A fitted model's guesses for real and hypothetical materials (not first-principles results)

orthorhombic Zn₅Ge₃ [Cmcm] was studied in ML-r²SCAN, where its interband contribution to ε_2 at 0.75 eV equals 48.5.
Within ML-r²SCAN, HfTa4C5 [I4/m] is found to have an energy of the lowest plasmon mode of 23.0 eV.
Within ML-HSE, monoclinic lithium iodide [P2/m] is found to have an estimated minimum direct band gap of 5.35 eV.
rhombohedral SrMnC₂O₆ [R3̄] was studied in ML-r²SCAN+U and HSE06, where its total IR intensity equals 7713 km/mol.
triclinic PtCu₂Mg₅Gd₄O₁₄ [P1̄] was studied in ML-HSE, where its reflectance in the transparent region below the gap equals 0.113.
Within ML-r²SCAN+U, a (110)-oriented surface of monoclinic Fe₂K₄O₅ [C2/c] (from the bulk band edges) is found to have an electron affinity of 0.31 eV.
rhombohedral Li₄NBr [R3̄m] was studied in ML-r²SCAN, where its ab-plane effective electron mass equals 0.41 m_0.
tetragonal Sn₁₅Cu₄Ra₅As₁₆ [I4/mmm] was studied in ML-r²SCAN, where its interband contribution to ε_2 at 1.5 eV equals 16.4.